Surrogate-model predictions for possibly hypothetical materials

[ML-r²SCAN with HSE06 band edges] zinc beryllium selenide ZnBeSe2 (space group I-42d), Ce dopant on a Zn site, under the most favorable growth conditions for the defect (remark: further charges may be stable): midgap formation energy = 2.66 eV
[ML-r²SCAN+rVV10] ZnAl2Se4 bilayer (remark: this method failed a lab check): reversible work of separation per unit interface area = 0.323 J/m²
[ML-DFT (r2SCAN)] KV2As2O (space group P4/mmm), (112) surface plane: E_surf = 0.68 J/m²
[ML-r²SCAN+rVV10 with HSE06 band edges] Pm-3m CoAl(110) on P63/mmc SrIn2P2(0001) (remark: this method failed a lab check): electron Schottky barrier = 0.93 eV